Estimated by a model fitted to DFT

We ran ML-predicted r²SCAN+rVV10 on trigonal Sb<sub>2</sub>Te(0001)/hexagonal LiO(10-10) (remark: this method failed a lab check: work of separation) and found that its work of separation is 0.26 J m-2.

We ran ML-predicted r²SCAN+rVV10 on Pmmn RuB2(110) on Fm-3m Pt(100) and found that its work of separation is 4.65 J m-2.

We ran ML-predicted r²SCAN+rVV10 on hexagonal TiSe(10-10)/orthorhombic ZrPtGe(001) and found that its work of separation is 1.65 J m-2.

When hexagonal MoN(11-20)/rhombohedral Ba<sub>3</sub>As<sub>2</sub>O<sub>8</sub>(0001) is calculated with ML-predicted r²SCAN+rVV10 (remark: this method failed a lab check: work of separation), the work of separation is 1.36 J m-2.

When Fd-3m Pd13Te3(111) on F-43m InSb(111)A is calculated with ML-predicted r²SCAN+rVV10 (remark: this method failed a lab check: work of separation), the work of separation is 2.58 J m-2.

We ran ML-predicted r²SCAN+rVV10 on Sb(0001) deposited on TaC(001) (remark: this method has passed no lab check, and failed one on pairs that react) and found that its work of separation is 0.75 J m-2.

When tetragonal Sr<sub>4</sub>As<sub>2</sub>O(001)/cubic Rb<sub>2</sub>Se(110) is calculated with ML-predicted r²SCAN+rVV10, the work of separation is 0.48 J m-2.

When cubic CoAl(100)/trigonal GeO<sub>2</sub>(01-11) is calculated with ML-predicted r²SCAN+rVV10 (remark: this method failed a lab check: work of separation), the work of separation is 3.06 J m-2.

We ran ML-predicted r²SCAN+rVV10 on cubic Cu(100)/cubic ThRh<sub>3</sub>(110) and found that its work of separation is 3.62 J m-2.

When cubic ScPt<sub>3</sub>(100)/trigonal HfTe<sub>2</sub>(0001) is calculated with ML-predicted r²SCAN+rVV10, the work of separation is 1.42 J m-2.

When P-3m1 TiTe2(0001) on Fm-3m PbTe(100) is calculated with ML-predicted r²SCAN+rVV10 (remark: this method failed a lab check: work of separation), the work of separation is 0.37 J m-2.

We ran ML-predicted r²SCAN+rVV10 on tetragonal YB<sub>4</sub>(001)/monoclinic Nb<sub>2</sub>Se<sub>3</sub>(10-1) and found that its work of separation is 1.8 J m-2.

We ran ML-predicted r²SCAN+rVV10 on rhombohedral Sb(0001)/cubic Na(111) and found that its work of separation is 0.79 J m-2.

When Pbca ZnSb(010) on P-3m1 CaMg2As2(10-11) is calculated with ML-predicted r²SCAN+rVV10, the work of separation is 0.6 J m-2.

When tetragonal YSi<sub>2</sub>(001)/orthorhombic NbB(111) is calculated with ML-predicted r²SCAN+rVV10, the work of separation is 3.6 J m-2.

We ran ML-predicted r²SCAN+rVV10 on orthorhombic LaInO<sub>3</sub>(100)/cubic CoAl<sub>2</sub>O<sub>4</sub>(110) and found that its work of separation is 3.02 J m-2.

When trigonal PtSe<sub>2</sub>(0001)/hexagonal MoP(0001) is calculated with ML-predicted r²SCAN+rVV10, the work of separation is 2.63 J m-2.

We ran ML-predicted r²SCAN+rVV10 on Fm-3m Pd(100) on Cmce Ga(111) and found that its work of separation is 4.18 J m-2.

We ran ML-predicted r²SCAN+rVV10 on P63/mmc Zr2InN(10-10) on I41md NbP(001) and found that its work of separation is 2.05 J m-2.

When cubic PtSn<sub>2</sub>(111)/cubic Pb(111) is calculated with ML-predicted r²SCAN+rVV10, the work of separation is 1.09 J m-2.

When cubic NaBr(110)/cubic GaAs(100) is calculated with ML-predicted r²SCAN+rVV10, the work of separation is 0.42 J m-2.

We ran ML-predicted r²SCAN+rVV10 on Ca(001) deposited on Mo-terminated Mo<sub>3</sub>Si(110) (remark: this method has passed no lab check, and failed one on pairs that react) and found that its work of separation is 2.32 J m-2.

When cubic Si(110)/cubic Cu<sub>3</sub>NbSe<sub>4</sub>(110) is calculated with ML-predicted r²SCAN+rVV10, the work of separation is 1.08 J m-2.

We ran ML-predicted r²SCAN+rVV10 on cubic TbHg(110)/orthorhombic LaAsTe(001) (remark: this method failed a lab check: work of separation) and found that its work of separation is 1.43 J m-2.